Machine-learning estimates, not calculations

{"formula": "Y4C5 (010)/Al (111)", "xc": "surrogate r2SCAN+rVV10", "work of separation per unit area [J m⁻²]": 2.24}
{"formula": "InSb (100)/Ag2GeS3 (110)", "xc": "surrogate r2SCAN+rVV10", "work of separation per unit area [J m⁻²]": 0.87}
{"formula": "Ag (111)/cubic C (100)", "xc": "surrogate r2SCAN+rVV10", "remark": "this method failed a lab check: work of separation", "work of separation per unit area [J m⁻²]": 1.61}
{"formula": "P6/mmm YSi2(10-10) on Fm-3m NdTe(100)", "xc": "surrogate r2SCAN+rVV10", "work of separation per unit area [J m⁻²]": 1.14}
{"formula": "R-3m Ba2NF(01-12) on P63/mmc YCuO2(10-10)", "xc": "surrogate r2SCAN+rVV10", "work of separation per unit area [J m⁻²]": 0.55}
{"formula": "Ag2F (01-11)/ScS (100)", "xc": "surrogate r2SCAN+rVV10", "work of separation per unit area [J m⁻²]": 1.75}
{"formula": "MgPd (100)/Pt2Ge (10-10)", "xc": "surrogate r2SCAN+rVV10", "work of separation per unit area [J m⁻²]": 3.25}
{"formula": "K (110)/Nb3Sn (111)", "xc": "surrogate r2SCAN+rVV10", "work of separation per unit area [J m⁻²]": 0.89}